Estimates, from a fitted model

# ML-estimated energy gap [electronvolts]; ML-estimated modulus of compression [gigapascals]; ML-estimated high-frequency permittivity; ML-estimated melting point [K]; ML-estimated volume per atom [Å³/atom]
Bi13 Cs9 S24, 1.31 26 7.7 1052 31
Mg1 Ru1 Se1 (P2_1/c), 1.14 110 10.3 1539 17.6
Sc1.8In0.2O3, 5.72 190 4.01 2402 11.8
RbLiCl1.5Br0.5, 7.42 20 2.47 810 28
GaAs0.71P0.29, 1.77 78 10.3 1430 22
Ag1 In5 Pr6 Se20 Sr3, 1.63 55 7.9 1351 26
K6Ta0.95Nb3.05S22, 1.94 19 4.98 945 25
Mg1 Na2 Si1, 0.78 31 13.4 997 24